Task: estimate the ML-r2SCAN+rVV10 with HSE06 band edges result for BP (110) on a B4C (010) substrate.
Answer: ΔEv (BP relative to B4C) 1.0 eV

Q: What does ML-r2SCAN+rVV10 with HSE06 band edges give for rhombohedral InSe (0001) on a cubic CdS (110) substrate?
A: The ΔEv (InSe relative to CdS) is 0.8 eV.

Task: estimate the ML-r2SCAN+rVV10 with HSE06 band edges result for Fddd RuGa2(010) on Fm-3m GeTe(110).
Answer: ΔEv (RuGa2 relative to GeTe) 0.1 eV

Q: What does ML-r2SCAN+rVV10 with HSE06 band edges give for CuInS2 (101) on a FeGaTe2 (110) (I-42d) substrate?
A: The ΔEv (CuInS2 relative to FeGaTe2) is -0.5 eV.

Task: estimate the ML-r2SCAN+rVV10 with HSE06 band edges result for Pnma CuSbS2(001) on Fm-3m RbI(100).
Answer: ΔEv (CuSbS2 relative to RbI) 0.8 eV

Task: estimate the ML-r2SCAN+rVV10 with HSE06 band edges result for ZnSe (111)A on a Cr2O3 (0001) substrate.
Answer: ΔEv (ZnSe relative to Cr2O3) 1.3 eV

Task: estimate the ML-r2SCAN+rVV10 with HSE06 band edges result for AlSb (110) on an InN (11-20) substrate.
Answer: ΔEv (AlSb relative to InN) 1.0 eV

Task: estimate the ML-r2SCAN+rVV10 with HSE06 band edges result for cubic CdS (111)A on a MnTiO3 (0001) substrate.
Answer: ΔEv (CdS relative to MnTiO3) 0.0 eV